Machine-learning estimates for real and hypothetical materials (not simulated directly):

ML-r²SCAN+rVV10 run on AlNa2BSe4 [I-4, #82] finished: average LTC at room temperature excluding isotope scattering, from r2SCAN Boltzmann transport calculations = 0.9 W m-1 K-1
ML-DFT (r2SCAN) run on Zr2W3Si3 (10-16) [P63/mcm, #193] finished: vacuum work function = 4.1 eV